Values estimated by a neural network for known or invented materials:

compound, symmetry, system, functional, remark, result
ZrO₂–Tc₃Be interface, -, -, ML-r2SCAN, a learned potential made the glass; this method failed a lab check, EWF 4.19 eV
Cs₂AgNbSe₄ (001) surface, "Fddd, #70", from the bulk band edges, ML-HSE06, -, ionization potential (IP) 5.02 eV
ordered Al₂CSe₀.₅S₀.₅, "I4̄, #82", N_Se, ML-r2SCAN with HSE06 band edges, further charges may be stable, acceptor level (0/-) above Ev 0.34 eV
Ba₃₆Sr₆Mg₃Ag₁₅Sn₂, "Pm, #6", -, ML-r2SCAN, -, plasma frequency 1.00 eV
BaZn3S4, P2, -, "ML-r2SCAN+rVV10, quasi-harmonic to first order", -, r²SCAN orientation-averaged coefficient of linear thermal expansion at 300 K 10.8 10⁻⁶/K
NbPt₂ contact to AlGaAs₂(110), -, -, ML-r2SCAN with HSE06 band edges, this method failed a lab check, electron injection barrier 0.89 eV
Y3BeBS7, Cm, -, ML-r2SCAN+rVV10, -, K0 72 GPa
SrPdPtAs₂, "P2₁/c, #14", -, ML-r2SCAN, -, K0 100 GPa
Er₄Mn₃Ge (100) surface, "Pm, #6", -, ML-RPBE, -, N adsorption energy (RPBE) -2.06 eV
Cs₂Mg₂Be₃F₁₂, "P2₁3, #198", -, ML-r2SCAN, -, r2SCAN-calculated ε_inf 1.99
Al₂Si₃C₂, "Imma, #74", -, ML-r2SCAN, -, heat of formation -0.01 eV/atom
"AgNbO₃/LaY₀.₅Al₀.₅O₃ heterojunction, (001) orientation, at the in-plane lattice constant of GdScO₃", -, -, an ML model of a dielectric-dependent hybrid+SOC, this method failed a lab check, CBO (second layer − the first layer) 3.61 eV
K₃Gd(BO₃)₂, "Pnma, #62", -, "ML-r2SCAN, quasi-harmonic to first order", -, r²SCAN orientation-averaged coefficient of linear thermal expansion at 300 K 16.1 10⁻⁶/K
CaTiSe₂, "R3̄m, #166", -, "ML-r2SCAN, quasi-harmonic to first order", -, r²SCAN orientation-averaged coefficient of linear thermal expansion at 300 K 14.3 10⁻⁶/K
glassy Te₀.₆₈Zr₀.₂₂Se₀.₁, -, -, ML-r2SCAN+rVV10, a learned potential made the glass, mass density (ρ) 5.42 g cm⁻³
Tl contact to c-BN(001), -, -, ML-r2SCAN, -, interfacial energy 5.07 J/m^2
SnSe₂ monolayer supported on WSi₂(110), -, -, ML-r2SCAN+rVV10, -, rigid work of separation 2.58 J/m^2
SrLa3Fe7Si4Ge3, Imm2, "La and Si on each other's sites, charge: 0", ML-r2SCAN, -, defect formation energy E_form of a closely spaced antisite pair 3.32 eV
"Ga₀.₈₇₅Al₀.₁₂₅Sb/In₀.₄₃₇₅Ga₀.₅₆₂₅As₀.₅Sb₀.₅ heterojunction, (001) orientation, at the in-plane lattice constant of InAs", -, -, ML-HSE06+SOC, this method failed a lab check, CBO (second layer − the first layer) -0.60 eV
SrMnWO₆, "F4̄3m, #216", -, ML-r2SCAN+U, -, hole effective mass mh* 2.68 m0
Y₂Au₃V₄Si₂ (010) surface, "Cmmm, #65", -, ML-r2SCAN, -, workfunction 3.87 eV
PbS(110) on top of Pr₂O₂Te(103), -, -, ML-r2SCAN+rVV10 with HSE06 band edges, 4f levels left out, VBO (film − the substrate) 0.07 eV
RbH₂SBr, "Pmma, #51", -, ML-r2SCAN+rVV10, -, estimated band gap 4.61 eV
BaCoIn₆, "P4/mmm, #123", -, ML-r2SCAN, -, heat of formation -0.25 eV/atom
glassy silicon magnesium yttrium titanium oxynitride (Si₀.₄₇Mg₀.₂₄Y₀.₁₉Ti₀.₁O₀.₉₉₅N₀.₄₄₇), -, -, an ML model of a learned potential, -, mass density (ρ) 3.43 g cm⁻³
cesium tetratellurite (Cs₂Te₄O₉), "I4̄2d, #122", -, ML-r2SCAN, -, K0 27.4 GPa
RbCoV₂O₇, "P2/c, #13", -, ML-r2SCAN+U, without LO-TO splitting, highest Γ-point phonon frequency 1007 cm⁻¹
"I41/amd HfSiO4(100) on R-3m KErTe2(0001), fit 3", -, -, ML-r2SCAN+rVV10 with HSE06 band edges, 4f levels left out, VBO (film − the substrate) -6.41 eV
Gd4Si3S12, R3c, "Li on Si's site, in the growth that favours it most", ML-r2SCAN+rVV10 with HSE06 band edges, further charges may be stable, formation energy for EF in the middle of the band gap 1.23 eV
Al₂V₂BH₉C₅O₁₂, "P2₁/c, #14", "B_H–H_B double antisite, charge: 0", ML-r2SCAN, -, defect formation energy E_form of a closely spaced antisite pair 3.10 eV
glassy Hf₀.₆₅La₀.₁₉Nb₀.₁₆O₁.₉₈, -, -, ML-r2SCAN, a learned potential made the glass, static dielectric constant ε0 21.0
HgCd3Se4, Pmn21, Tm on Cd's site, ML-r2SCAN+rVV10 with HSE06 band edges, further charges may be stable; 4f levels left out, donor level (+/0) above Ev 1.12 eV